Estimated by a model fitted to DFT

| Crystal | Symmetry | System | Functional | Remark | Result |
|---|---|---|---|---|---|
| alpha-Al2O3 | R-3c | interstitial Al next to interstitial Mn | surrogate hybrid DFT (HSE06) | shallow levels aren't counted | (+2/+3) CTL above the VBM 5.19 eV |
| 4H-CSi | - | complex of a Cr interstitial and C-site O | ML-hybrid DFT (HSE06) | - | pairing energy (energy cost of separating the pair) for Fermi energy at the conduction band edge 1.71 eV |
| ordered Hf0.5Zr0.5O2 | Pc | complex of Hf-site Zn and Zr-site Ti, atomically ordered alloy | ML-estimated hybrid DFT (HSE06) | - | pairing energy (energy cost of separating the pair) for (Ti(Zr)-Zn(Hf)) (q = -2) formed from Ti(Zr) (q = 0) + Zn(Hf) (q = -2) 0.28 eV |
| wurtzite AlN | P6_3mc | complex of Al-site La and Al-site Cd | estimated hybrid DFT (HSE06) | - | pairing energy (energy cost of separating the pair) for Fermi energy at the valence band edge 0.05 eV |
| cassiterite (O2Sn) | - | complex of Sn-site Lu and O-site Cl | ML-estimated hybrid DFT (HSE06) | - | pairing energy (energy cost of separating the pair) for (Cl(O)-Lu(Sn)) (q = +3) formed from Cl(O) (q = +2) + Lu(Sn) (q = +1) 0.83 eV |
| La2O3 | P-3m1 | Br migration by the interstitial mechanism, hexagonal, charge -1 | ML-estimated DFT (r2SCAN) | - | migration barrier 0.9 eV |
| rutile GeO2 | - | complex of Ge-site Nb and Ge-site As | surrogate hybrid DFT (HSE06) | - | pairing energy (energy cost of separating the pair) for (As(Ge)-Nb(Ge)) (q = 0) formed from As(Ge) (q = -1) + Nb(Ge) (q = +1) 1 eV |
| m-O2Zr | - | complex of Zr-site Zn and Zr-site Ge | surrogate hybrid DFT (HSE06) | - | pairing energy (energy cost of separating the pair) for (Ge(Zr)-Zn(Zr)) (q = 0) formed from Ge(Zr) (q = 0) + Zn(Zr) (q = 0) 0.66 eV |
| cubic Y2O3 | Ia-3 | Ga on O's site next to In on Y's site | ML-hybrid DFT (HSE06) | - | pairing energy (energy cost of separating the pair) for (Ga(O)-In(Y)) (q = +5) formed from Ga(O) (q = +5) + In(Y) (q = 0) 0.82 eV |
| hexagonal GaN | - | complex of a Cl interstitial and Ga-site Li | ML-predicted hybrid DFT (HSE06) | shallow levels aren't counted | (-1/0) CTL below the CBM 2.28 eV |
| diamond-cubic Ge | - | vacancy-mediated Mo diffusion on the Ge sublattice, -2 charge state | surrogate hybrid DFT (HSE06) | - | migration barrier 1.64 eV |
| alpha-quartz SiO2 | P3221 | Be on Si's site next to S on O's site | ML-estimated hybrid DFT (HSE06) | shallow levels aren't counted | (0/+1) CTL above the VBM 2.3 eV |
| cubic In2O3 | - | complex of In-site B and In-site Al | surrogate hybrid DFT (HSE06) | shallow levels aren't counted | (+1/+2) CTL above the VBM 0.39 eV |
| ferroelectric orthorhombic HfO2 | - | complex of Hf-site W and Hf-site W | ML-predicted hybrid DFT (HSE06) | shallow levels aren't counted | (+2/+3) CTL above the VBM 2.81 eV |
| C | Fd-3m | P on C's site next to Zr on C's site | estimated hybrid DFT (HSE06) | shallow levels aren't counted | (+1/+2) CTL below the CBM 5.01 eV |